Compound & Symmetry & Functional & Remark & Highest-frequency Γ mode without LO–TO splitting [cm-1] \\
\hline
GeSiN2 & Pm & ML-r²SCAN & without LO-TO splitting & 986 \\